Surrogate-model predictions

## monoclinic HfO2, vacant Hf site as a nearest neighbour of the Fe_i defect
estimated HSE06 results
remark: shallow levels aren't counted
E(0/-1) − E_VBM: 2.09 eV